Neural-network predictions for materials that may not exist (not calculations):

| crystal | symmetry | case | theory | remark | result |
|---|---|---|---|---|---|
| Y<sub>2</sub>LiSbO<sub>6</sub> | R3, No. 146 | - | ML-r²SCAN | - | electron effective mass m* 0.58 m0 |
| PtPd<sub>4</sub>NiTi<sub>2</sub> | F222, No. 22 | - | ML-r²SCAN | - | bulk modulus B<sub>0</sub> 205 GPa |
| Au<sub>2</sub>BaSiTe<sub>3</sub>S | P1, No. 1 | - | ML-r²SCAN+rVV10 | without LO-TO splitting | maximum zone-center phonon frequency (no LO-TO splitting) 466 cm-1 |
| Ta3Hg4Si4 | P-3m1 | (10-10) surface | ML-r²SCAN+rVV10 | - | WF 4.55 eV |
| In<sub>3</sub>Ag<sub>3</sub>Ba | Pmmn, No. 59 | - | ML-r²SCAN | - | shear modulus 20.2 GPa |
| CsNaN<sub>2</sub>H<sub>4</sub> | P6<sub>2</sub>22, No. 180 | - | ML-r²SCAN | - | electron effective mass m* 0.42 m0 |
| cubic GaN (110) on top of hexagonal GaN (11-20) | - | - | ML-r²SCAN+rVV10 with HSE06 band edges | - | VBO (film relative to the substrate) -0.16 eV |
| ThAlCsSe<sub>4</sub> | P2<sub>1</sub>/m, No. 11 | Al-on-Se antisite (Al<sub>Se</sub>), growth conditions most conducive to defect formation | ML-r²SCAN+rVV10 with HSE06 band edges | further charges may be stable | midgap formation energy 2.64 eV |
| CaSiF6 | Fm-3m, no. 225 | (311) slab | ML-r²SCAN | - | ionization potential (IP) 9.10 eV |
| Sc<sub>2</sub>CaSrO<sub>5</sub> | P2<sub>1</sub>/c, No. 14 | evaluated at temperature T = 300 K | ML-r²SCAN | - | isotopically pure κ<sub>ph</sub> 3.4 W/mK |
| TiTaMoCo | F-43m | (100) surface | ML-RPBE | - | H adsorption energy (RPBE) -0.79 eV |
| Nb2GaCuSb2Pt6 | I4/mmm | - | ML-PBEsol | - | bulk modulus B<sub>0</sub> 163 GPa |
| SnRh<sub>6</sub>Mg<sub>5</sub> | R-3m, No. 166 | - | ML-r²SCAN | - | bulk modulus B<sub>0</sub> 140 GPa |
| K<sub>0.5</sub>Ag<sub>0.5</sub>SbO<sub>3</sub>–SrSnO<sub>3</sub> heterointerface, (001) orientation, at the in-plane lattice constant of PbSnO<sub>3</sub> | - | - | an ML model of a dielectric-dependent hybrid with spin–orbit coupling | this method failed a lab check | VBO (first layer relative to the second layer) 1.06 eV |
| Cu<sub>5</sub>Pt<sub>4</sub>Sb | P-1, No. 2 | (1-10)-oriented surface | ML-r²SCAN | - | surface energy per unit area 1.36 J/m^2 |
| MoNi/a-ZrO<sub>2</sub> stack | - | - | ML-r²SCAN | a learned potential made the glass; this method failed a lab check | effective work function (EWF) 4.23 eV |
| amorphous Ge31Se41S28 | - | - | ML-r²SCAN | a learned potential made the glass | low-frequency dielectric constant 6.92 |
| single-layer SnSe<sub>2</sub> contacted by Y (10-10) | - | - | ML-r²SCAN+rVV10 | - | work per unit area to rigidly separate the interface 7.53 J/m^2 |
| Ti4InSnSb3Au3 | P-3m1 | - | ML-r²SCAN | - | bulk modulus B<sub>0</sub> 97 GPa |
| largely disordered CaHf/a-Al<sub>2</sub>O<sub>3</sub> stack, with 2 interfacial O atoms per nm² | - | - | ML-r²SCAN | a learned potential made the glass | unrelaxed W<sub>ad</sub> 3.82 J/m^2 |
| AgW/a-Al<sub>2</sub>O<sub>3</sub> stack | - | - | ML-r²SCAN | a learned potential made the glass; this method failed a lab check | effective work function (EWF) 3.98 eV |
| amorphous Hf0.8Nb0.2O1.8N0.2 on GaN | - | - | ML-r²SCAN with hybrid band edges | a learned potential made the glass; this method failed a lab check | electron injection barrier 1.06 eV |
| LaRh3Sb2 | C2/m | - | ML-r²SCAN | - | bulk modulus B<sub>0</sub> 136 GPa |
| Pb<sub>2</sub>RbCs<sub>3</sub>Si<sub>2</sub> | I-4c2, No. 120 | (001)-oriented surface | ML-r²SCAN+rVV10 | - | ionization potential (IP) 2.05 eV |
| FeCs<sub>2</sub>Cl<sub>2</sub>F<sub>2</sub> | I4<sub>1</sub>/amd, No. 141 | - | ML-r²SCAN+U | - | electron effective mass m* 7.3 m0 |
| amorphous Al64P36 oxide | - | - | an ML model of a learned potential | - | volumetric mass density 2.68 g/cm3 |
| GaScLa<sub>2</sub> | P2<sub>1</sub>/m, No. 11 | (110)-oriented surface | ML-r²SCAN | - | r²SCAN adsorption energy of CO -2.87 eV |
| Dy<sub>2</sub>TeSe<sub>2</sub> | Pnma, No. 62 | - | ML-r²SCAN+rVV10 | - | shear modulus 32.5 GPa |
| AlGa<sub>2</sub>AuSr | Pmma, No. 51 | - | ML-r²SCAN | - | predicted band gap 0.00 eV |
| SnS<sub>2</sub> (0001) on In<sub>2</sub>Ge<sub>2</sub>O<sub>7</sub> (010) | - | - | ML-r²SCAN+rVV10 | this method failed a lab check | ideal work of separation (W<sub>sep</sub>) 0.41 J/m^2 |
| single-layer SnS contacted by TiS<sub>2</sub> | - | - | ML-r²SCAN+rVV10 | - | work per unit area to rigidly separate the interface 0.40 J/m^2 |
| V<sub>2</sub>PdF<sub>12</sub> | R-3, No. 148 | - | ML-r²SCAN+U+rVV10 | - | bulk modulus B<sub>0</sub> 24.9 GPa |